However they are worded, all statements below give machine-learned estimates of the named method's results, not calculations or measurements. Some random noise has been added.

Using ML-estimated HSE06 hybrid DFT, we find that the binding energy (positive if they attract) (between neutral defects) for N on As's site next to interstitial Co in cubic BAs (F-43m) is about 1.96 eV.
At the ML-estimated HSE06 hybrid DFT level, the E_bind (neutral defects, energy released on pairing) for N(i)–Sc(i) in 2H-tungsten(IV) selenide (P63/mmc, hexagonal) is 2.0 eV.
The ML-estimated HSE06 hybrid DFT prediction for the pair binding energy (neutral pair from neutral constituents, energy cost of separating the pair) of a vacant Zn site next to an In atom occupying a Zn lattice site in ZnTe (zinc telluride) (#216) is about 1.8 eV.
The defect-defect binding energy obtained with ML-estimated HSE06 hybrid DFT for MoSe2 monolayer containing the O-on-Se substitution and Be at a site normally held by Mo as nearest neighbours (remark: all defects neutral) is 0.52 eV.
